Surrogate-model predictions

RuB₂(001) covered by TiSi₂(010) [Fddd] by ML-r²SCAN+rVV10 => work of separation W_sep 3.78 J/m²
Pt(110) covered by Pd₄Se(100) by ML-r²SCAN+rVV10 => work of separation W_sep 3.82 J/m²
TeO₃(101̄1) covered by NbO(100) by ML-r²SCAN+rVV10 (remark: this method failed a lab check: work of separation) => work of separation W_sep 5.76 J/m²
Bi₂Se₃(0001) covered by CdCN₂(011̄2) by ML-r²SCAN+rVV10 => work of separation W_sep 0.38 J/m²
I-42m Cu2CdSnS4(001) on I-42m Cu2WS4(001) by ML-r²SCAN+rVV10 => work of separation W_sep 0.41 J/m²
R-3m RbErO2(0001) on R-3m CuInO2(01-12) by ML-r²SCAN+rVV10 => work of separation W_sep 0.56 J/m²
ZnIn₂Se₄(100) covered by TaN(101̄0) [P6̄m2] by ML-r²SCAN+rVV10 (remark: this method failed a lab check: work of separation) => work of separation W_sep 0.27 J/m²
CsS(010) covered by GdAlO₃(110) by ML-r²SCAN+rVV10 => work of separation W_sep 0.99 J/m²
Hf(101̄1) covered by V₂GaC(101̄0) by ML-r²SCAN+rVV10 => work of separation W_sep 3.27 J/m²
InI(010) covered by cubic GeTe(100) by ML-r²SCAN+rVV10 => work of separation W_sep 0.34 J/m²
I4/mmm NbGa3(001) on I-42d CuAlTe2(001) by ML-r²SCAN+rVV10 (remark: this method failed a lab check: work of separation) => work of separation W_sep 1.63 J/m²
Pm-3m TlCl(110) on R-3m GeSb2Te4(0001) by ML-r²SCAN+rVV10 => work of separation W_sep 0.31 J/m²
GeSb₂Te₄(0001) covered by TaNi₃(010) by ML-r²SCAN+rVV10 (remark: this method failed a lab check: work of separation) => work of separation W_sep 2.21 J/m²
SrPd₅(0001) covered by ZrIr₃(111) by ML-r²SCAN+rVV10 => work of separation W_sep 4.3 J/m²
TaB₂(101̄2) covered by ScSe(100) by ML-r²SCAN+rVV10 => work of separation W_sep 2.07 J/m²
P63/mmc Ti(10-10) on Cmcm BaPdS2(010) by ML-r²SCAN+rVV10 (remark: this method failed a lab check: work of separation) => work of separation W_sep 2.79 J/m²
YIr₂(110) covered by NiGe(101) by ML-r²SCAN+rVV10 => work of separation W_sep 3.76 J/m²
Fm-3m Pb(110) on I41/amd Sn(100) by ML-r²SCAN+rVV10 => work of separation W_sep 0.85 J/m²
GaBO₃(101̄1) covered by Cu(111) by ML-r²SCAN+rVV10 (remark: this method failed a lab check: work of separation) => work of separation W_sep 0.97 J/m²
Im-3m Nb(100) on P4/mmm Sr2Nb5O9(001) by ML-r²SCAN+rVV10 => work of separation W_sep 2.43 J/m²
TlBiTe₂(0001) covered by Ta₅N₆(0001) by ML-r²SCAN+rVV10 (remark: this method failed a lab check: work of separation) => work of separation W_sep 1.43 J/m²
Au(111) covered by HfIr₃(111) by ML-r²SCAN+rVV10 => work of separation W_sep 3.71 J/m²
NaF(100) covered by TaAs(001) by ML-r²SCAN+rVV10 (remark: this method failed a lab check: work of separation) => work of separation W_sep 0.49 J/m²
Cs₂PtCl₆(110) covered by Sr₂GeSe₄(010) by ML-r²SCAN+rVV10 => work of separation W_sep 0.37 J/m²